Output of a DFT surrogate:

Crystal	Symmetry	Case	Method	Remark	Result
Lu9FeCo6Si6Rh2C3	P-3m1	-	ML-r²SCAN	-	plasma frequency 1.8 eV
Pt3Si	Pm-3n	-	ML-r²SCAN	without LO-TO splitting	ω_max(Γ) 296 1/cm
Ga2S3	P61	Al on S's site	ML-HSE06	further charges may be stable	(0/+) level relative to the valence band maximum 1.7 eV
ZnTe (110) with a MoP (10-11) overlayer	-	-	ML-r²SCAN+rVV10	this method failed a lab check	work per unit area to separate the interface into two free surfaces 1.4 J m-2
Fm-3m Pt(110) on Pbam Bi2Al4O9(100)	-	-	ML-r²SCAN+rVV10	this method failed a lab check	work per unit area to separate the interface into two free surfaces 1.4 J m-2
Sm2FeNi8B4	#44	-	ML-r²SCAN	-	plasma frequency 2.3 eV
CaCrF5	C2/c	-	ML-HSE06	-	estimated band-gap energy 5.1 eV
Sr2C (111)	#225	-	ML-r²SCAN+rVV10	-	surface energy per unit area 0.4 J m-2
CaSi2O5	C2/c	interstitial Cl	an ML model of the study of a defect (r²SCAN, against HSE06's band edges)	further charges may be stable	E_form (mid-gap Fermi level, growth conditions favoring the defect) 6.2 eV
Cu2CdSiTe2S2	#42	Ir substitutional on Cd (Ir_Cd)	ML-r²SCAN with HSE06 band edges	further charges may be stable	(0/+) level relative to the valence band maximum 0.2 eV
Cu2As on Ga2AsSb(001)	-	-	ML-r²SCAN	-	energy per unit interface area 0.4 J m-2
PdPtTiTe3	P4/mmm	-	ML-r²SCAN+rVV10	-	plasma frequency 2.4 eV
largely disordered Ru3Pb on amorphous HfO2 with 7 O/nm² between them	-	-	ML-r²SCAN	a learned potential made the glass	unrelaxed interfacial separation energy per unit area 2.2 J m-2
YAgBi2 (001)	#129	-	ML-r²SCAN	-	surface energy per unit area 0.6 J m-2
PbTiO3/AgSbO3 on KNbO3(001)	-	-	an ML model of a dielectric-dependent hybrid + SOC	this method failed a lab check	valence band offset (first layer relative to the second layer) 0.5 eV
P-4m2 InGaAs2(100) [zincblende (110)] on P63/mmc MoTe2(0001)	-	-	ML-r²SCAN+rVV10 with HSE06 band edges	-	valence band offset (film relative to the substrate) 0.3 eV
Pb (100)–1L-arsenene interface	-	-	ML-r²SCAN+rVV10 with HSE06 band edges	this method failed a lab check	n-type SBH 0.6 eV
Ca2NiZn	#38	-	ML-r²SCAN	-	estimated band-gap energy 0.0 eV
interface between Ta (110) and K-terminated KMgF3 (001) (cubic perovskite structure)	-	-	ML-r²SCAN+rVV10 with HSE06 band edges	-	n-type SBH 2.9 eV
Ti3SnPd6 (100)	#62	-	ML-r²SCAN	-	workfunction 4.4 eV
YPoS4 (-111)	#2	-	ML-r²SCAN	-	valence band maximum below the vacuum level 5.6 eV
two-layer InGeTe3 slab	-	-	ML-r²SCAN+rVV10	this method failed a lab check	energy per unit area required to separate the layers 0.26 J m-2
MgAl2O4 (110)/ZrMo2O8 (20-1) interface	-	-	ML-r²SCAN+rVV10 with HSE06 band edges	-	valence band offset (film relative to the substrate) 0.5 eV
(OF2)(PF5)	#38	-	ML-HSE06	-	estimated band-gap energy 6.1 eV
amorphous Sc0.8Ti0.2O1.6 on AlGaAs2	-	-	ML-r²SCAN with hybrid band edges	a learned potential made the glass; this method failed a lab check	conduction band offset (CBO, the insulator relative to the semiconductor) 0.8 eV
Sr2ZnIn2 (120)	#38	-	ML-r²SCAN	-	E_ads of H2O (r2SCAN) -0.8 eV
a-Ti0.9Be0.1O1.9–GaAs interface	-	-	ML-r²SCAN with hybrid band edges	a learned potential made the glass; this method failed a lab check	conduction band offset (CBO, the insulator relative to the semiconductor) 0.6 eV
amorphous Ga92Zn8 oxide	-	-	ML-r²SCAN	a learned potential made the glass	ε(0) 11
BaRaSr2Cu4O8	#14	-	ML-r²SCAN	-	average linear thermal expansion coefficient at 300 K 13 ×10⁻⁶ K⁻¹
Ca2AlTl2GaS8 (10-3)	#11	from the bulk band edges	ML-HSE06	-	valence band maximum below the vacuum level 6.3 eV
LaPd2Sb2 (100)	#129	-	ML-RPBE	-	adsorption energy of atomic hydrogen at the GGA-RPBE level -0.1 eV
Ga2AsP (001) with a EuSi2 overlayer	-	-	ML-r²SCAN with HSE06 band edges	this method failed a lab check	n-type SBH 1.0 eV